{"compound": "boron(III) fluoride (BF3)", "space_group": "P1", "system": "F–B antisite pair, charge: 0", "method": "ML-r2SCAN+rVV10", "ΔE for site exchange of a nearby atom pair [eV]": 6.47}
{"compound": "H2Na2Se", "space_group": "C2/c", "system": "H–Na antisite pair, charge: 0", "method": "ML-r2SCAN+rVV10", "ΔE for site exchange of a nearby atom pair [eV]": 2.04}
{"compound": "Ti5Sn intermetallic", "space_group": "P-62m", "system": "Sn–Ti antisite pair, charge: 0", "method": "ML-r²SCAN", "ΔE for site exchange of a nearby atom pair [eV]": 0.97}
{"compound": "bismuth magnesium titanate (Bi2MgTiO6)", "space_group": "P2_1/c", "system": "Mg–Bi antisite pair, charge: 0", "method": "ML-r²SCAN", "ΔE for site exchange of a nearby atom pair [eV]": 1.49}
{"compound": "Pd5Se", "space_group": "P6/mmm", "system": "Pd–Se antisite pair, charge: 0", "method": "ML-r²SCAN", "ΔE for site exchange of a nearby atom pair [eV]": 1.49}
{"compound": "calcium indium arsenide (Ca3In4As4)", "space_group": "Immm", "system": "As–In antisite pair, charge: 0", "method": "ML-r²SCAN", "ΔE for site exchange of a nearby atom pair [eV]": 1.29}
{"compound": "BaPtZn", "space_group": "P63/mmc", "system": "Pt and Zn on each other's sites, charge: 0", "method": "ML-r²SCAN", "ΔE for site exchange of a nearby atom pair [eV]": 1.07}
{"compound": "LaNiSn intermetallic", "space_group": "P-62m", "system": "Sn–Ni antisite pair, charge: 0", "method": "ML-r²SCAN", "ΔE for site exchange of a nearby atom pair [eV]": 1.69}